# Approximate values from a learned model for real and hypothetical materials

ML-HSE06 with spin–orbit coupling run on AlAs0.8125P0.1875/AlAs on Ga0.5Al0.5P(001) (remark: this method failed a lab check) finished: CBO (AlAs − AlAs0.8125P0.1875) = 0.02 eV